Machine-learning estimates for known or invented materials.

Calculations on the HgCdS (37.5% Hg)/AlAs heterojunction, coherently strained to (001)-oriented InP with ML-HSE06 + spin-orbit coupling (remark: this method failed a lab check) yield a hole barrier from the first layer into the second of -0.7 eV.

Calculations on the In0.25Al0.6875Ga0.0625N/In0.25Al0.125Ga0.625N heterojunction, coherently strained to (10−10)-oriented GaN with ML-HSE06 + spin-orbit coupling (remark: this method failed a lab check) yield a hole barrier from the first layer into the second of -0.4 eV.

With ML-HSE06 + spin-orbit coupling, we obtain for the In0.3125Al0.6875As0.6875P0.3125/In0.5Al0.4375Ga0.0625As heterojunction, coherently strained to (110)-oriented InAs (remark: this method failed a lab check) a hole barrier from the first layer into the second of -0.1 eV.

With ML-HSE06 + spin-orbit coupling, we obtain for the InGaSb (31.25% In)/AlAsSb (68.75% Sb) heterojunction, coherently strained to (001)-oriented InP (remark: this method failed a lab check) a hole barrier from the first layer into the second of 0.8 eV.

Calculations on the HgZnSe (18.75% Hg)/Zn0.6875Cd0.3125S0.625Se0.375 heterojunction, coherently strained to (110)-oriented GaAs0.5P0.5 with ML-HSE06 + spin-orbit coupling (remark: this method failed a lab check) yield a hole barrier from the first layer into the second of 0.6 eV.

Calculations on InP/AlSb on GaSb(001) with ML-HSE06 + spin-orbit coupling (remark: this method failed a lab check) yield a hole barrier from the first layer into the second of -0.5 eV.

With ML-HSE06 + spin-orbit coupling, we obtain for In0.4375Ga0.5625As/In0.3125Al0.6875As0.0625P0.9375 on GaP(001) (remark: this method failed a lab check) a hole barrier from the first layer into the second of 1.0 eV.

Calculations on the InGaAs (50% In)/Al0.5625Ga0.4375As0.4375Sb0.5625 heterojunction, coherently strained to (001)-oriented InP with ML-HSE06 + spin-orbit coupling (remark: this method failed a lab check) yield a hole barrier from the first layer into the second of -0.2 eV.

Calculations on the In0.1875Ga0.8125As0.125Sb0.875/Al0.6875Ga0.3125As0.125P0.875 heterojunction, coherently strained to (001)-oriented GaAs0.375P0.625 with ML-HSE06 + spin-orbit coupling (remark: this method failed a lab check) yield a hole barrier from the first layer into the second of 2.0 eV.

With ML-HSE06 + spin-orbit coupling, we obtain for Al0.625Ga0.375Sb/In0.4375Al0.5625As on InP(001) (remark: this method failed a lab check) a hole barrier from the first layer into the second of 0.9 eV.

With ML-HSE06 + spin-orbit coupling, we obtain for AlAs0.875P0.125/Al0.0625Ga0.9375As on In0.0625Ga0.9375As(001) (remark: this method failed a lab check) a hole barrier from the first layer into the second of -0.6 eV.

Calculations on Al0.9375Ga0.0625Sb/In0.25Al0.75As0.6875Sb0.3125 on InAs(110) with ML-HSE06 + spin-orbit coupling (remark: this method failed a lab check) yield a hole barrier from the first layer into the second of 0.2 eV.